Machine-learning estimates, not calculations

ML-predicted r2SCAN+rVV10 gives Pnnm CuSe2(001) on Fm-3m PmPo(100) a work of separation of 1.39 J/m².

ML-predicted r2SCAN+rVV10 predicts that Zr3AlN (010) on top of CuS2 (110) has a work of separation of 5.35 J/m².

ML-predicted r2SCAN+rVV10 predicts that Ni (110) on top of Cr2AlC (0001) has a work of separation of 5.3 J/m².

ML-predicted r2SCAN+rVV10 predicts that the Ca-terminated CaTiO3 (010)/Pt (001) interface (remark: this method failed a lab check: a work of adhesion's change between two substrates) has a work of separation of 1.28 J/m².

ML-predicted r2SCAN+rVV10 gives Mg (0001) on top of SrAl4O7 (110) (remark: this method failed a lab check: work of separation) a work of separation of 1.23 J/m².

ML-predicted r2SCAN+rVV10 gives V8N (110) on top of Ge (100) (remark: this method failed a lab check: work of separation) a work of separation of 3.35 J/m².

ML-predicted r2SCAN+rVV10 predicts that Au (110) on top of Zr2InN (0001) has a work of separation of 3.84 J/m².

ML-predicted r2SCAN+rVV10 predicts that Pm-3m PdCu3(110) on I4/mmm Mn2Au(001) has a work of separation of 3.09 J/m².

ML-predicted r2SCAN+rVV10 predicts that NbAs (001) on top of NbGe2 (0001) has a work of separation of 4.48 J/m².

ML-predicted r2SCAN+rVV10 gives KSnAs (10-10) on top of LaOBr (001) a work of separation of 0.33 J/m².

ML-predicted r2SCAN+rVV10 predicts that SrHg (100) on top of ZnSb (001) (remark: this method failed a lab check: work of separation) has a work of separation of 1.21 J/m².

ML-predicted r2SCAN+rVV10 gives TlErS2 (0001) on top of Bi2O2Te (112) a work of separation of 0.32 J/m².

ML-predicted r2SCAN+rVV10 predicts that Ag2F (10-10) on top of YGe3 (001) has a work of separation of 1.85 J/m².

ML-predicted r2SCAN+rVV10 predicts that ZrW2 (110) on top of Mg (10-10) has a work of separation of 2.84 J/m².

ML-predicted r2SCAN+rVV10 gives MoSi2 (101) on top of PdP2O6 (010) (remark: this method failed a lab check: work of separation) a work of separation of 1.3 J/m².

ML-predicted r2SCAN+rVV10 gives the GaPO4 (01−12)/Be (0001) interface (remark: this method failed a lab check: a work of adhesion's change between two substrates) a work of separation of 1.24 J/m².

ML-predicted r2SCAN+rVV10 gives DyH2 (111) on top of Cu2CdSiTe4 (103) (remark: this method failed a lab check: work of separation) a work of separation of 1.19 J/m².

ML-predicted r2SCAN+rVV10 gives the Re-terminated ReB2 (0001)/In (101) interface (remark: this method has passed no lab check, and failed one on pairs that react) a work of separation of 2.86 J/m².

ML-predicted r2SCAN+rVV10 gives Mo3B2 (100) on top of Y2BiO2 (001) a work of separation of 2.91 J/m².

ML-predicted r2SCAN+rVV10 predicts that RuGa2 (001) on top of Li2Te (111) has a work of separation of 0.9 J/m².

ML-predicted r2SCAN+rVV10 predicts that Mg3Sb2 (10-11) on top of BeO2H2 (101) has a work of separation of 0.51 J/m².

ML-predicted r2SCAN+rVV10 predicts that HfO2 (001) (Pbca) on top of CuBS2 (101) has a work of separation of 1.32 J/m².

ML-predicted r2SCAN+rVV10 predicts that Ga2Te5 (100) on top of Ba2NF (01-12) has a work of separation of 0.59 J/m².

ML-predicted r2SCAN+rVV10 predicts that AgCd2GaS4 (100) on top of GaAs (110) has a work of separation of 0.65 J/m².